crystal & method & remark & result \\
\hline
In0.1875Ga0.8125As0.6875Sb0.3125/Hg0.4375Zn0.5625S0.4375Se0.4375Te0.125 on GaAs(001) & ML-HSE06 + spin-orbit coupling & this method failed a lab check & conduction band offset of Hg0.4375Zn0.5625S0.4375Se0.4375Te0.125 with respect to In0.1875Ga0.8125As0.6875Sb0.3125 -0.56 eV \\
ZnCdSe (Zn content 62.5%)/Zn0.5625Mg0.4375S0.1875Se0.8125 interface, pseudomorphic on Zn0.875Cd0.125Se(001) & ML-HSE06 + spin-orbit coupling & this method failed a lab check & conduction band offset of Zn0.5625Mg0.4375S0.1875Se0.8125 with respect to Zn0.625Cd0.375Se 0.55 eV \\
ZnS0.75Se0.25/GaAs on Zn0.375Mg0.625S(001) & ML-HSE06 + spin-orbit coupling & this method failed a lab check & conduction band offset of GaAs with respect to ZnS0.75Se0.25 -0.11 eV \\
SiGe (Ge content 18.75%)/Si0.53125Zn0.46875 interface, pseudomorphic on Ge(110) & ML-HSE06 + spin-orbit coupling & this method failed a lab check & conduction band offset of Si0.53125Zn0.46875 with respect to Si0.8125Ge0.1875 0.18 eV \\
SiGe (Ge content 43.75%)/In0.5Al0.4375Ga0.0625P interface, pseudomorphic on Si0.6875Ge0.3125(001) & ML-HSE06 + spin-orbit coupling & this method failed a lab check & conduction band offset of In0.5Al0.4375Ga0.0625P with respect to Si0.5625Ge0.4375 0.14 eV \\
In0.375Al0.625As0.4375Sb0.5625/InP on InP(001) & ML-HSE06 + spin-orbit coupling & this method failed a lab check & conduction band offset of InP with respect to In0.375Al0.625As0.4375Sb0.5625 -0.65 eV \\
GaN/In0.3125Al0.1875Ga0.5N on Cd0.25Zn0.75O(0001) & ML-HSE06 + spin-orbit coupling & this method failed a lab check & conduction band offset of In0.3125Al0.1875Ga0.5N with respect to GaN -0.44 eV \\
In0.8125Ga0.1875As0.9375P0.0625/MgS0.0625Se0.4375Te0.5 on InP(001) & ML-HSE06 + spin-orbit coupling & this method failed a lab check & conduction band offset of MgS0.0625Se0.4375Te0.5 with respect to In0.8125Ga0.1875As0.9375P0.0625 1.34 eV \\
AlGaN (Al content 75%)/In0.125Al0.625Ga0.25N interface, pseudomorphic on ZnO(0001) & ML-HSE06 + spin-orbit coupling & this method failed a lab check & conduction band offset of In0.125Al0.625Ga0.25N with respect to Al0.75Ga0.25N -0.52 eV \\
In0.125Ga0.875As0.125Sb0.875/Hg0.625Zn0.0625Cd0.3125Se on AlSb(110) & ML-HSE06 + spin-orbit coupling & this method failed a lab check & conduction band offset of Hg0.625Zn0.0625Cd0.3125Se with respect to In0.125Ga0.875As0.125Sb0.875 -0.86 eV \\
AlGaSb (Al content 37.5%)/In0.4375Al0.5625As0.6875Sb0.3125 interface, pseudomorphic on InAs0.9375Sb0.0625(001) & ML-HSE06 + spin-orbit coupling & this method failed a lab check & conduction band offset of In0.4375Al0.5625As0.6875Sb0.3125 with respect to Al0.375Ga0.625Sb -0.45 eV \\
Al0.375Ga0.625P0.8125Sb0.1875/AlAs interface, pseudomorphic on In0.4375Al0.5625As(001) & ML-HSE06 + spin-orbit coupling & this method failed a lab check & conduction band offset of AlAs with respect to Al0.375Ga0.625P0.8125Sb0.1875 0.12 eV \\
ZnSSe (Se content 56.25%)/Al0.0625Ga0.9375As0.125Sb0.875 interface, pseudomorphic on GaAs0.375Sb0.625(001) & ML-HSE06 + spin-orbit coupling & this method failed a lab check & conduction band offset of Al0.0625Ga0.9375As0.125Sb0.875 with respect to ZnS0.4375Se0.5625 0.31 eV \\
AlAsSb (Sb content 31.25%)/InGaP (In content 93.75%) interface, pseudomorphic on GaAs0.875Sb0.125(001) & ML-HSE06 + spin-orbit coupling & this method failed a lab check & conduction band offset of In0.9375Ga0.0625P with respect to AlAs0.6875Sb0.3125 -0.36 eV \\
In0.25Ga0.75As0.8125Sb0.1875/Al0.625Ga0.375As0.5Sb0.5 on InP(001) & ML-HSE06 + spin-orbit coupling & this method failed a lab check & conduction band offset of Al0.625Ga0.375As0.5Sb0.5 with respect to In0.25Ga0.75As0.8125Sb0.1875 0.90 eV \\
In0.8125Al0.125Ga0.0625As/Al0.375Ga0.625Sb on InP(110) & ML-HSE06 + spin-orbit coupling & this method failed a lab check & conduction band offset of Al0.375Ga0.625Sb with respect to In0.8125Al0.125Ga0.0625As 0.71 eV \\
In0.1875Al0.6875Ga0.125P/Al0.3125Ga0.6875As0.9375P0.0625 interface, pseudomorphic on InP(001) & ML-HSE06 + spin-orbit coupling & this method failed a lab check & conduction band offset of Al0.3125Ga0.6875As0.9375P0.0625 with respect to In0.1875Al0.6875Ga0.125P 0.10 eV \\
ZnO/Mg0.3125Cd0.125Zn0.5625O interface, pseudomorphic on GaN(0001) & ML-HSE06 + spin-orbit coupling & this method failed a lab check & conduction band offset of Mg0.3125Cd0.125Zn0.5625O with respect to ZnO 0.07 eV \\
AlAsP (P content 37.5%)/GaSb interface, pseudomorphic on Si0.96875Ge0.03125(001) & ML-HSE06 + spin-orbit coupling & this method failed a lab check & conduction band offset of GaSb with respect to AlAs0.625P0.375 0.24 eV \\
HgCdSe (Hg content 18.75%)/InSb interface, pseudomorphic on InP(001) & ML-HSE06 + spin-orbit coupling & this method failed a lab check & conduction band offset of InSb with respect to Hg0.1875Cd0.8125Se 0.61 eV \\
GaAsSb (Sb content 62.5%)/InAlP (In content 87.5%) interface, pseudomorphic on AlAs0.375Sb0.625(001) & ML-HSE06 + spin-orbit coupling & this method failed a lab check & conduction band offset of In0.875Al0.125P with respect to GaAs0.375Sb0.625 0.02 eV \\
InGaSb (In content 31.25%)/In0.3125Al0.6875As0.5625Sb0.4375 interface, pseudomorphic on Ge(110) & ML-HSE06 + spin-orbit coupling & this method failed a lab check & conduction band offset of In0.3125Al0.6875As0.5625Sb0.4375 with respect to In0.3125Ga0.6875Sb 0.22 eV \\
InAsSb (Sb content 6.25%)/AlPSb (Sb content 87.5%) interface, pseudomorphic on ZnTe(110) & ML-HSE06 + spin-orbit coupling & this method failed a lab check & conduction band offset of AlP0.125Sb0.875 with respect to InAs0.9375Sb0.0625 1.29 eV \\
In0.5Al0.5As0.9375P0.0625/In0.8125Al0.1875As0.9375P0.0625 interface, pseudomorphic on InP(110) & ML-HSE06 + spin-orbit coupling & this method failed a lab check & conduction band offset of In0.8125Al0.1875As0.9375P0.0625 with respect to In0.5Al0.5As0.9375P0.0625 -0.35 eV \\